{"formula": "CsHgAlSe₃", "sg": "P2₁/c", "case": "temperature: 300", "xc": "ML-r2SCAN meta-GGA", "isotopically pure average lattice thermal conductivity at 300 K (r2SCAN, BTE) [W/m-K]": 0.318}